These calculated values have been blurred a little, so none is exact.

With approximate r²SCAN, the partitioning energy (bulk GaP minus bulk Si) for Li as an interstitial at the interface of GaP on Si(001) (1.69×10¹⁴ per cm²) is about 0.35 eV.
For P in place of Ge or Si at the interface of Si0.5Ge0.5 on Si(001) (1.69×10¹⁴ per cm²) (remark: the alloy is an ordered stand-in), the site energy when replacing germanium in the interior of Si0.5Ge0.5, with the main interface site taken as zero expected from approximate r²SCAN is 0.17 eV.
Approximate r²SCAN puts the grain boundary segregation energy per defect for the Σ7(123) grain boundary of Mo with one S atom added in cavity no. 2 at -2.7 eV.
Q: What is the approximate HSE energy barrier for migration within the (0 0 1) plane for vacancy-assisted diffusion of substitutional Bi on Si sites in 4H-silicon carbide (P63mc, q = +1, unpaired electrons: 2)? A: about 6.99 eV.
We consider P-3m1 Pr2O2Se (01-11)/Fdd2 Ba3P4 (010), for which the approximate r2SCAN+rVV10 work of separation (WoS) is about 0.4 J/m².
As for Fm-3m InTe(100) on I41/a BaMoO4(001) (remark: this method failed a lab check: a barrier's change between two metals on one substrate), the n-type SBH with approximate r2SCAN+rVV10 with HSE06 band edges comes out at about 1.68 eV.
